Machine-learning estimates, not calculations

[ML-predicted r2SCAN+rVV10] P-62m Pd2Ge(10-10) on Fm-3m Tl2PtCl6(100) (remark: this method failed a lab check: work of separation): interfacial work of separation = 0.7 J/m²